Ca3Y14Fe2Ge4 in P2/c by ML-DFT (r2SCAN) => room-temperature resistivity 208 micro-ohm cm